Compound  Space group  Functional  Formation energy from the elements [eV per atom]
Ba$_6$NiIn$_2$  P2$_1$/c, no. 14  ML-r²SCAN  -0.24